# Learned estimates of DFT results (not simulated directly)

formula & theory & remark & static dielectric constant \\
\hline
amorphous Sn80Mg9Ge7Zn4 oxide & ML-r2SCAN & a learned potential made the glass & 14.1 \\
amorphous Al56Sc35Si9 oxynitride with 50% N & ML-r2SCAN & a learned potential made the glass & 13.8 \\
amorphous In$_{0.86}$Zr$_{0.07}$Hf$_{0.07}$O$_{1.57}$ & ML-r2SCAN & a learned potential made the glass & 17.3 \\
amorphous Zr69Si31 at 3.317 g/cm³ & ML-r2SCAN & a learned potential made the glass & 17.9 \\
amorphous Zn$_{0.58}$Al$_{0.42}$O$_{1.21}$ & ML-r2SCAN & a learned potential made the glass & 10.4 \\
amorphous Ge$_{0.56}$Se$_{0.24}$Al$_{0.13}$Ga$_{0.07}$ & ML-r2SCAN & a learned potential made the glass & 18.0 \\
amorphous Nb$_{0.65}$B$_{0.17}$Ge$_{0.13}$Si$_{0.05}$O$_{2.24}$ & ML-r2SCAN & a learned potential made the glass & 14.9 \\
amorphous Al$_{0.54}$B$_{0.23}$Mg$_{0.15}$Ti$_{0.08}$O$_{1.47}$ & ML-r2SCAN & a learned potential made the glass & 8.2 \\
amorphous Si70Nb30 oxide & ML-r2SCAN & a learned potential made the glass & 6.39 \\
amorphous Al66Si18Hf16 oxide & ML-r2SCAN & a learned potential made the glass & 9.1 \\
amorphous silicon tungsten oxynitride (W/(Si+W) = 0.22, N/(N+O) = 0.07) & ML-r2SCAN & a learned potential made the glass & 5.26 \\
amorphous W$_{0.4}$Zn$_{0.35}$Si$_{0.15}$Sr$_{0.1}$O$_{1.95}$ & ML-r2SCAN & a learned potential made the glass & 10.0 \\
amorphous Zr$_{0.63}$Hf$_{0.24}$Si$_{0.13}$O$_2$ & ML-r2SCAN & a learned potential made the glass & 19.5 \\
amorphous Ti$_{0.43}$Hf$_{0.33}$Zr$_{0.24}$O$_2$ & ML-r2SCAN & a learned potential made the glass & 24.1 \\
amorphous Ta$_{0.59}$Zr$_{0.28}$Te$_{0.13}$O$_{2.29}$ & ML-r2SCAN & a learned potential made the glass & 19.6 \\
amorphous Se$_{0.68}$S$_{0.28}$Si$_{0.04}$ & ML-r2SCAN & a learned potential made the glass & 6.57 \\
amorphous Hf$_{0.48}$Ti$_{0.22}$Si$_{0.22}$Al$_{0.08}$O$_{1.96}$ & ML-r2SCAN & a learned potential made the glass & 14.7 \\
amorphous Si$_{0.55}$N$_{0.21}$O$_{0.13}$H$_{0.11}$ (density 2.493 g/cm³) & ML-r2SCAN & a learned potential made the glass & 11.0 \\
amorphous Zn$_{0.72}$Si$_{0.14}$Nb$_{0.14}$O$_{1.35}$ & ML-r2SCAN & a learned potential made the glass & 13.4 \\
amorphous Hf$_{0.7}$Al$_{0.24}$Ta$_{0.06}$O$_{1.91}$ & ML-r2SCAN & a learned potential made the glass & 17.0 \\
amorphous silicon strontium oxynitride (Sr/(Si+Sr) = 0.17, N/(N+O) = 0.68) & ML-r2SCAN & a learned potential made the glass & 8.9 \\
amorphous Ga$_{0.4}$In$_{0.29}$Sn$_{0.24}$Zn$_{0.07}$O$_{1.58}$ & ML-r2SCAN & a learned potential made the glass & 14.0 \\
amorphous Mg36Ta33Hf22Si9 oxynitride with 15% N & ML-r2SCAN & a learned potential made the glass & 16.2 \\
amorphous Si$_{0.5}$La$_{0.37}$Al$_{0.13}$O$_{1.75}$ & ML-r2SCAN & a learned potential made the glass & 11.6 \\
amorphous aluminum oxynitride (N/(N+O) = 0.73) & ML-r2SCAN & a learned potential made the glass & 9.9 \\
amorphous Te$_{0.57}$Ge$_{0.17}$Sn$_{0.14}$Se$_{0.12}$ & ML-r2SCAN & a learned potential made the glass & 32.0 \\
amorphous S$_{0.45}$Ti$_{0.28}$Se$_{0.27}$ & ML-r2SCAN & a learned potential made the glass & 21.1 \\
amorphous Zn$_{0.49}$In$_{0.33}$Sn$_{0.18}$O$_x$ & ML-r2SCAN & a learned potential made the glass & 14.9 \\
amorphous Si$_{0.87}$Sr$_{0.09}$P$_{0.04}$O$_{1.93}$ & ML-r2SCAN & a learned potential made the glass & 4.77 \\
amorphous S$_{0.52}$In$_{0.27}$Ge$_{0.21}$ & ML-r2SCAN & a learned potential made the glass & 17.6 \\
amorphous Sn64Ta30Se6 oxide & ML-r2SCAN & a learned potential made the glass & 15.3 \\
amorphous Zn65Zr28Fe7 oxide & ML-r2SCAN & a learned potential made the glass & 17.1 \\